The numbers that follow are not calculations or measurements: all are machine-learned estimates of what the specified method would give. Some random noise has been added.

ML-estimated r2SCAN predicts the interfacial segregation energy for N on the Si sublattice at the interface that Si (001) forms with Hf (hcp) (remark: an idealized interface) to be -3.1 eV.
The entry for a substitutional P atom at the boundary between Si (111) and a film of RhSn (remark: an idealized interface) records the ML-estimated r2SCAN interfacial segregation energy as -0.9 eV.
Using ML-estimated r2SCAN, we find that the interface segregation energy (referenced to the dopant inside the semiconductor, negative if the best interface site attracts it) for one Zr atom in an interstitial position at the interface that Si (111) forms with TiC (remark: an idealized interface) is about -2.46 eV.
The short answer is that the ML-estimated r2SCAN best-site segregation energy (interface minus semiconductor interior) for an interstitial Au atom located at the Si (001)/a-Ga$_{0.7}$La$_{0.3}$O$_{1.5}$ boundary (remark: an idealized interface; a learned potential made the glass) is -1.6 eV.
Turning to the K/Si (001) heterointerface hosting the Cr interstitial (remark: an idealized interface), the ML-estimated r2SCAN segregation energy (best interface site versus semiconductor bulk, negative values favour pile-up) amounts to -1.1 eV.
We report the ML-estimated r2SCAN segregation energy per atom (most stable interface position minus a position inside the semiconductor) for the Mg (hcp)/SiGe (001) interface with the Sb_Si substitutional defect (remark: an idealized interface) as -2.2 eV.
In ML-estimated r2SCAN, the energy of segregation (dopant at the optimal interface site minus dopant in the semiconductor) associated with substitutional Sn on the Ge site in the interfacial region of ZrSi$_{2}$ (C49)/Ge (001) (remark: an idealized interface) is -0.1 eV.
With exchange and correlation described by ML-estimated r2SCAN, the segregation energy (negative when the best interface site is more stable than a site inside the semiconductor) for B at an interstitial site at the interface of Si (110) with an overlayer of V (remark: an idealized interface) is about -3.1 eV.
Property: best-site segregation energy (interface minus semiconductor interior); system: Eu on Si (001) with Au at an interstitial site at the interface (remark: an idealized interface); ML-estimated r2SCAN value: -6.3 eV.
[ML-estimated r2SCAN] The segregation energy (dopant energy at the best interface site minus that inside the semiconductor) for the Ru_i defect placed at the Sb-on-Si (110) interface (remark: an idealized interface) is -0.76 eV.
Q: What is the ML-estimated r2SCAN segregation energy (energy change on moving the dopant from inside the semiconductor to its most stable interface site) for Cl at an interstitial site at the boundary between Si (111) and a film of Pt$_{2}$Si (remark: an idealized interface)? A: -0.84 eV.
This section concerns the S interstitial placed at the VPd$_{3}$-on-SiGe (001) interface (remark: an idealized interface), whose best-site segregation energy in ML-estimated r2SCAN is about -2.3 eV.
Evaluating the dopant segregation energy (positive if the dopant prefers the semiconductor interior to every interface site) for the In-on-Ge substitution at the Ge (110) face beneath a layer of Sc (remark: an idealized interface) with ML-estimated r2SCAN gives -1.4 eV.
We consider substitutional Se at the interface between EuSi$_{2}$ and Si (110) (remark: an idealized interface), for which the ML-estimated r2SCAN segregation energy is about -3.8 eV.
In ML-estimated r2SCAN, the segregation energy (minimum dopant energy over interface sites minus its energy within the semiconductor) associated with Os (hcp) on Ge (111) with substitutional N on the Ge site at the interface (remark: an idealized interface) is -2.05 eV.
The ML-estimated r2SCAN functional places the best-site segregation energy (interface minus semiconductor interior) for S on a host lattice site at the interface that Si (001) forms with HfGe$_{2}$ (remark: an idealized interface) at about -3.2 eV.
